Estimates for ideal, clean interfaces

Q: What does ML-predicted r2SCAN+rVV10 give for P6_3/mmc V2AlC(0001)/I4/mmm K2HgO2(001) (remark: this method failed a lab check: work of separation)?
A: The work of separation is 0.67 J/m².

Task: estimate the ML-predicted r2SCAN+rVV10 result for Fd-3m MgCu2(100)/R-3c Fe2O3(10-11) (remark: this method failed a lab check: work of separation).
Answer: work of separation 2.7 J/m²

Q: What does ML-predicted r2SCAN+rVV10 give for R-3m Bi4Se3(0001) on I4/mmm TiAl3(001)?
A: The work of separation is 1.81 J/m².

Q: What does ML-predicted r2SCAN+rVV10 give for P21/c BaO2H2(001) on C2/c BiO2(111)?
A: The work of separation is 1.35 J/m².

Q: What does ML-predicted r2SCAN+rVV10 give for Pm-3m HfIr3(100) on R-3 BaSnF6(01-12) (remark: this method failed a lab check: work of separation)?
A: The work of separation is 1.84 J/m².

Q: What does ML-predicted r2SCAN+rVV10 give for P4_2/mnm RuO2(110)/P-4m2 InGaP2(001) [zincblende (100)] (remark: this method failed a lab check: work of separation)?
A: The work of separation is 1.41 J/m².

Q: What does ML-predicted r2SCAN+rVV10 give for R-3m PdCoO2(0001)/Pm-3m RbAu(110) (remark: this method failed a lab check: work of separation)?
A: The work of separation is 1.74 J/m².

Task: estimate the ML-predicted r2SCAN+rVV10 result for Pa-3 MgTe2(100)/P4_32_12 Y2Ge2O7(001).
Answer: work of separation 1.1 J/m²

Q: What does ML-predicted r2SCAN+rVV10 give for Fm-3m Rh(110)/Pm-3m VTc(111)?
A: The work of separation is 6.06 J/m².

Q: What does ML-predicted r2SCAN+rVV10 give for Im-3m Na(100)/Fddd SrN6(001) (remark: this method failed a lab check: work of separation)?
A: The work of separation is 0.49 J/m².

Task: estimate the ML-predicted r2SCAN+rVV10 result for Pnma NiSi(011)/P4/nmm SnO(001) (remark: this method failed a lab check: work of separation).
Answer: work of separation 0.74 J/m²

Task: estimate the ML-predicted r2SCAN+rVV10 result for Pm-3m HoHg(110)/Pnma Sr3SiO(100) (remark: this method failed a lab check: work of separation).
Answer: work of separation 1.33 J/m²

Q: What does ML-predicted r2SCAN+rVV10 give for Fm-3m MgO(100)/F-43m CuI(110)?
A: The work of separation is 0.24 J/m².

Q: What does ML-predicted r2SCAN+rVV10 give for I-4 Zr3Te(100)/Fm-3m HfN(100)?
A: The work of separation is 2.19 J/m².

Task: estimate the ML-predicted r2SCAN+rVV10 result for Fm-3m YH2(111)/Fd-3m YRh2(100).
Answer: work of separation 2.26 J/m²

Task: estimate the ML-predicted r2SCAN+rVV10 result for Fm-3m BaF2(110)/Pnnm InS(010).
Answer: work of separation 0.49 J/m²